* Fe₆Ge₂B (P-3m1), (0001)-oriented surface: ML-r2SCAN surface energy 1.5 J/m^2
* CoMnPrSi₂ (I-4m2), (114)-oriented surface: ML-r2SCAN surface energy 1.5 J/m^2